# A fitted model's guesses for real and hypothetical materials (not simulated directly)

ML-DFT (r2SCAN) run on Nd3PbN (space group I4_1/amd) finished: formation energy = -1.06 eV per atom
ML-r2SCAN+U run on Sr5Cr3O12F (space group P21) finished: formation energy = -2.81 eV per atom
ML-r2SCAN+rVV10 run on As3CTe (space group P-1) finished: formation energy = 0.11 eV per atom
ML-DFT (r2SCAN) run on Zr6TaSb2 (space group P-6) finished: formation energy = -0.47 eV per atom